# Predictions of a model fitted to DFT for possibly hypothetical materials (not first-principles results)

Formula  Space group  Method  Result
1L BiOCl/Cd(10-10) interface  -  ML-r²SCAN+rVV10  unrelaxed work of separation 0.3 J/m²
Ag2MoO5  C2/c  ML-r²SCAN+U  predicted band gap 0.3 eV